Estimated by a model fitted to DFT

ML-estimated HSE06 hybrid DFT run on β-Ga2O3, (P_O–H_i) defect complex finished: E_b ((P_O–H_i)^× formed from P_O′ + H_i^•, positive if bound) = 0.98 eV
ML-estimated HSE06 hybrid DFT run on wurtzite GaN, (In_Ga–C_i) defect complex finished: E_b ((In_Ga–C_i)^•• formed from In_Ga^× + C_i^••, positive if bound) = 0.09 eV
ML-predicted HSE06 hybrid DFT run on cubic O3Sc2, (Ti_Sc–C_i) defect complex finished: E_b ((Ti_Sc–C_i)′′ formed from Ti_Sc^× + C_i′′, positive if bound) = 0.85 eV
surrogate HSE06 hybrid DFT run on wurtzite AlN (P63mc, hexagonal), (As_Al–Ca_Al) defect complex finished: E_b (neutral defects, positive if bound) = 2.9 eV
surrogate HSE06 hybrid DFT run on monoclinic HfO2 (P21/c), La on Hf's site next to Te on O's site finished: E_b ((La_Hf–Te_O)^••• formed from La_Hf′ + Te_O^••••, positive if bound) = 1.62 eV
ML-predicted HSE06 hybrid DFT run on Si-I, (Ag_Si–Zn_Si) defect complex finished: E_b ((Ag_Si–Zn_Si)^• formed from Ag_Si^• + Zn_Si^×, positive if bound) = 1.73 eV
ML-estimated HSE06 hybrid DFT run on cubic Cu2O (Pn-3m, cubic), (As_Cu–Sn_Cu) defect complex finished: E_b ((As_Cu–Sn_Cu)′ formed from As_Cu^× + Sn_Cu′, positive if bound) = 0.29 eV
ML-estimated HSE06 hybrid DFT run on diamond-cubic Ge, (Pd_Ge–Fe_i) defect complex finished: E_b (neutral defects, positive if bound) = 1.07 eV
surrogate HSE06 hybrid DFT run on cubic AsGa, (Ga_As–Cr_i) defect complex finished: E_b (neutral defects, positive if bound) = 2.06 eV
ML-HSE06 hybrid DFT run on low quartz (O2Si), (Nb_Si–H_i) defect complex finished: E_b ((Nb_Si–H_i)^• formed from Nb_Si^× + H_i^•, positive if bound) = 0.42 eV
estimated HSE06 hybrid DFT run on alpha-Al2O3 (R-3c, rhombohedral), (Cu_i–O_i) defect complex finished: E_b ((Cu_i–O_i)^× formed from Cu_i^• + O_i′, positive if bound) = 1.54 eV
ML-predicted HSE06 hybrid DFT run on cubic BN, (Nb_B–Cr_i) defect complex finished: E_b ((Nb_B–Cr_i)^•• formed from Nb_B^• + Cr_i^•, positive if bound) = 0.71 eV
estimated HSE06 hybrid DFT run on ZnO (zinc oxide), substitutional Hf on the Zn site next to substitutional B on the Zn site finished: E_b (neutral defects, positive if bound) = -0.59 eV
estimated HSE06 hybrid DFT run on sphalerite TeZn, (Al_Zn–Zn_i) defect complex finished: E_b (E_F = E_v + E_g/2, positive if bound) = -0.11 eV
surrogate HSE06 hybrid DFT run on A-La2O3, (C_O–P_O) defect complex finished: E_b (neutral defects, positive if bound) = 2.36 eV
ML-estimated HSE06 hybrid DFT run on C (Fd-3m), S on C's site next to interstitial Na finished: E_b ((S_C–Na_i)^•• formed from S_C^• + Na_i^•, positive if bound) = -0.73 eV
surrogate HSE06 hybrid DFT run on monoclinic ZrO2 (P21/c), Cd on Zr's site next to In on Zr's site finished: E_b (E_F = E_v + E_g/2, positive if bound) = -0.26 eV
estimated HSE06 hybrid DFT run on cubic In2O3, (N_O–Te_O) defect complex finished: E_b (neutral defects, positive if bound) = 0.47 eV
ML-HSE06 hybrid DFT run on monoclinic ordered Hf0.5Zr0.5O2 (Pc, monoclinic), (Ag_Hf–Si_Zr) defect complex, alloy in an ordered configuration finished: E_b (neutral defects, positive if bound) = 1.18 eV
ML-estimated HSE06 hybrid DFT run on rutile O2Sn, (Ni_i–Ni_i) defect complex finished: E_b (p-type limit, E_F = E_v, positive if bound) = -1.7 eV
estimated HSE06 hybrid DFT run on molybdenite (MoS2) (P63/mmc, hexagonal), (K_Mo–Se_S) defect complex finished: E_b (n-type limit, E_F = E_c, positive if bound) = -0.12 eV
ML-estimated HSE06 hybrid DFT run on 2H-WSe2 (P63/mmc), Na on W's site next to Sr on W's site finished: E_b (p-type limit, E_F = E_v, positive if bound) = 2.22 eV
ML-estimated HSE06 hybrid DFT run on 2H-WS2 (P63/mmc), Ba on W's site next to N on S's site finished: E_b ((Ba_W–N_S)′ formed from Ba_W^× + N_S′, positive if bound) = 0.86 eV
surrogate HSE06 hybrid DFT run on tetragonal O4SiZr (I41/amd, tetragonal), (Hf_Zr–N_O) defect complex finished: E_b ((Hf_Zr–N_O)′ formed from Hf_Zr^× + N_O′, positive if bound) = 0.07 eV